Calculated results with some random noise added

| Formula | Symmetry | System | Theory | Remark | Result |
|---|---|---|---|---|---|
| monoclinic ZrO2 | - | Ca-C pair (Ca_{Zr}–C_{O}) | approximate hybrid DFT (HSE06) | the host may rearrange around C_O–Ca_Zr(+2); the host may rearrange around C_O–Ca_Zr(+1) | (+2/+1) charge transition level above the VBM 3.02 eV |
| monoclinic HfZrO4 | Pc | C-Al pair (C_{O}–Al_{Zr}), ordered alloy structure | approximate hybrid DFT (HSE06) | - | (+3/0) charge transition level above the VBM 2.98 eV |
| alpha-quartz SiO2 | - | O-S pair (O_{i}–S_{O}) | approximate hybrid DFT (HSE06) | - | (0/-2) charge transition level above the VBM 5.48 eV |